Properties predicted by machine learning for possibly hypothetical materials (not simulated directly)

ML-r2SCAN+rVV10 with HSE06 band edges run on P-3m1 PtS2(0001) on I41/a HfGeO4(112), fit 2 finished: valence offset (film less substrate) = 2.50 eV
ML-r2SCAN+rVV10 with HSE06 band edges run on PtF4 (110) covered by AgScSe2 (10-12) finished: valence offset (film less substrate) = 1.90 eV
ML-r2SCAN+rVV10 with HSE06 band edges run on SnS2 (0001) covered by Pb3O4 (100) finished: valence offset (film less substrate) = 0.79 eV
ML-r2SCAN+rVV10 with HSE06 band edges run on Tm2O2S (01-11) covered by hexagonal GaN (11-20) (remark: 4f levels left out) finished: valence offset (film less substrate) = 0.15 eV
ML-r2SCAN+rVV10 with HSE06 band edges run on Ta3N5 (001) covered by Bi2TeO6 (010) finished: valence offset (film less substrate) = -1.39 eV
ML-r2SCAN+rVV10 with HSE06 band edges run on Y2SiO5 (20-1) covered by NaCl (110) finished: valence offset (film less substrate) = -0.60 eV
ML-r2SCAN+rVV10 with HSE06 band edges run on Pnma CuSbS2(001) on P21 HfZrO4(001) [ferroelectric hafnia (100)] finished: valence offset (film less substrate) = 2.85 eV
ML-r2SCAN+rVV10 with HSE06 band edges run on LaCuOS (001) covered by GdGaO3 (001) (remark: 4f levels left out) finished: valence offset (film less substrate) = -2.66 eV
ML-r2SCAN+rVV10 with HSE06 band edges run on BaZrO3 (100) covered by BiTaO4 (010) finished: valence offset (film less substrate) = -0.29 eV
ML-r2SCAN+rVV10 with HSE06 band edges run on AlGaN2 (010) [wurtzite (10-10)] covered by MgCl2 (0001) finished: valence offset (film less substrate) = -2.42 eV
ML-r2SCAN+rVV10 with HSE06 band edges run on tetragonal PbTiO3 (210) covered by HfPdSn (110) finished: valence offset (film less substrate) = 2.30 eV
ML-r2SCAN+rVV10 with HSE06 band edges run on TiPtGe (110) covered by ZnGeN2 (010) finished: valence offset (film less substrate) = -1.65 eV